Compound  Theory  Unrelaxed work of adhesion [J m-2]
monolayer ZrS2 on Ta2Se  ML-r²SCAN+rVV10  0.43
IrTe2 contact to 1L MoTe2  ML-r²SCAN+rVV10  0.35
TiSe2 contact to 1L InSe  ML-r²SCAN+rVV10  0.24
PtTe contact to 1L PbI2  ML-r²SCAN+rVV10  0.22